At the ML-r2SCAN+rVV10 level, ScSbS3 (R-3) shows a ∂E$_g$/∂p of -82 meV/GPa. At the ML-DFT (r2SCAN) level, CaGdCuSe$_2$S (No. 63) shows a ∂E$_g$/∂p of -22 meV/GPa. At the ML-DFT (r2SCAN) level, Zn2GdTaN4 (I-42m) shows a ∂E$_g$/∂p of 6 meV/GPa. At the ML-r2SCAN+rVV10 level, C$_{12}$H$_{10}$N$_2$ (No. 7) shows a ∂E$_g$/∂p of -135 meV/GPa.